These calculated values have been blurred a little, so none is exact.

If you need the binding energy (positive if they attract) (Al_In(0) + Mo_In(+2) → Al_In–Mo_In(+2)) for Al on In's site next to Mo on In's site in bixbyite In2O3 (Ia-3), approximate DFT-r2SCAN gives 0.4 eV.
This section concerns a defect pair of a N self-interstitial and a B-for-Ga substitution (N_i–B_Ga) in gallium nitride (GaN), whose binding energy (positive if they attract) (B_Ga(0) + N_i(+1) → B_Ga–N_i(+1)) in approximate DFT-r2SCAN is about 0.87 eV.
Using approximate DFT-r2SCAN, we find that the binding energy (positive if they attract) (H_i(-1) + H_i(+1) → H_i–H_i(0)) for a defect pair of an interstitial H atom and an interstitial H atom (H_i–H_i) in monoclinic hafnia is 1.0 eV.
Modelling a defect pair of an interstitial Cu atom and a Sc-for-Hf substitution (Cu_i–Sc_Hf) in monoclinic hafnia (remark: the host may rearrange around Sc_Hf(+1)) with approximate DFT-HSE06, one finds that the binding energy (positive if they attract) (Fermi level at the host's own trapped hole's level) is about 0.4 eV.
For a defect pair of a Li-for-Ga substitution and a B-for-Ga substitution (Li_Ga–B_Ga) in gallium nitride (GaN) (remark: the host may rearrange around B_Ga–Li_Ga(+1)), we find the approximate DFT-r2SCAN binding energy (positive if they attract) (B_Ga(0) + Li_Ga(+1) → B_Ga–Li_Ga(+1)) to be about 0.60 eV.
If approximate DFT-HSE06 is used for a defect pair of a Sn-for-In substitution and a Sn-for-Ga substitution (Sn_In–Sn_Ga) in IGZO (InGaZnO4) (P2/m, alloy in an ordered configuration), the resulting binding energy (positive if they attract) (Fermi level at the conduction band's bottom) is -0.65 eV.
Within approximate DFT-HSE06, the binding energy (positive if they attract) (Fermi level at the conduction band's bottom) for an oxygen divacancy (V_O–V_O) in HZO (HfZrO4) (Pc, alloy in an ordered configuration) comes to about 0.34 eV.
The approximate DFT-r2SCAN value of the binding energy (positive if they attract) (P_Si(-3) + Si_Hf(-2) → P_Si–Si_Hf(-5)) for a defect pair of antisite Si on the Hf sublattice and a P-for-Si substitution (Si_Hf–P_Si) in hafnon (hafnium silicate) (remark: P_Si–Si_Hf(-5) can rearrange into a lower defect; P_Si–Si_Hf(-5) may not be converged; some electrons of P_Si(-3) may be the host's own) is about 1.38 eV.
Note that the approximate DFT-r2SCAN binding energy (positive if they attract) (Mg_Hf(0) + N_O(+5) → Mg_Hf–N_O(+5)) for a defect pair of a N-for-O substitution and a Mg-for-Hf substitution (N_O–Mg_Hf) in hafnia (HfO2) (Pca21) (remark: the host may rearrange around Mg_Hf–N_O(+5); Mg_Hf–N_O(+5) may not be converged; the host may rearrange around Mg_Hf(0); the host may rearrange around N_O(+5); N_O(+5) may not be converged) is 2.9 eV.
Evaluating the binding energy (positive if they attract) (N_O(+1) + N_O(+1) → N_O–N_O(+2)) for a defect pair of a N-for-O substitution and a N-for-O substitution (N_O–N_O) in β-gallium(III) oxide with approximate PBE0 gives 2.7 eV.
As for a defect pair of a Mg-for-Si substitution and a C-for-O substitution (Mg_Si–C_O) in α-quartz silica (P3221), the binding energy (positive if they attract) (C_O(0) + Mg_Si(-1) → C_O–Mg_Si(-1)) with approximate PBE0 comes out at 2.6 eV.
Estimated binding energy (positive if they attract) (F_O(+1) + H_i(-1) → F_O–H_i(0)) for a defect pair of an interstitial H atom and a F-for-O substitution (H_i–F_O) in zircon (ZrSiO4) (approximate PBE0): about 1.65 eV.
The table lists the approximate PBE0 binding energy (positive if they attract) (Hf_Al(+1) + Mg_Al(-1) → Hf_Al–Mg_Al(0)) for a defect pair of a Mg-for-Al substitution and a Hf-for-Al substitution (Mg_Al–Hf_Al) in θ-aluminum oxide (C2/m) as about 0.5 eV.
For reference, the approximate DFT-HSE06 binding energy (positive if they attract) (Fermi level at the conduction band's bottom) for a defect pair of an interstitial H atom and a S-for-O substitution (H_i–S_O) in monoclinic hafnia (remark: a level of S_O–H_i may be missing) is about 0.3 eV.
